Estimates for ideal, clean interfaces

Pt6Si5 (001) [P2_1/m] grown on Re (0001) [P6_3/mmc]
functional: surrogate r2SCAN+rVV10
W_sep: 4.38 J/m^2

Re (10-11) [P6_3/mmc] grown on SrSn (010) [Cmcm]
functional: surrogate r2SCAN+rVV10
W_sep: 1.7 J/m^2

Al5C3N (0001) [P6_3/mmc] grown on LaGaO3 (110) [Pnma]
functional: surrogate r2SCAN+rVV10
W_sep: 1.1 J/m^2

Hf5Ge3 (10-11) [P6_3/mcm] grown on Ti2InN (10-10) [P6_3/mmc]
functional: surrogate r2SCAN+rVV10
W_sep: 2.01 J/m^2

Ir3Si (001) [I4/mcm] grown on ZrSe3 (001) [P2_1/m]
functional: surrogate r2SCAN+rVV10
remark: this method failed a lab check: work of separation
W_sep: 1.66 J/m^2

OsAl2 (001) [I4/mmm] grown on ScF3 (110) [Pm-3m]
functional: surrogate r2SCAN+rVV10
W_sep: 0.74 J/m^2

Fm-3m Li2Se(110) on R-3m KLuS2(10-14)
functional: surrogate r2SCAN+rVV10
W_sep: 0.65 J/m^2

Pnma Ni2Si(101) on Fm-3m Al(111)
functional: surrogate r2SCAN+rVV10
W_sep: 3.23 J/m^2

TaN (100) [Fm-3m] grown on NbC (100) [Fm-3m]
functional: surrogate r2SCAN+rVV10
W_sep: 3.91 J/m^2

YbIn (110) [Pm-3m] grown on Sn (100) [I4_1/amd]
functional: surrogate r2SCAN+rVV10
W_sep: 1.49 J/m^2

ScPt (110) [Pm-3m] grown on ThOTe (001) [P4/nmm]
functional: surrogate r2SCAN+rVV10
remark: this method failed a lab check: work of separation
W_sep: 0.84 J/m^2

Ag (111) [Fm-3m] grown on MoO2 (010) [P2_1/c]
functional: surrogate r2SCAN+rVV10
W_sep: 0.83 J/m^2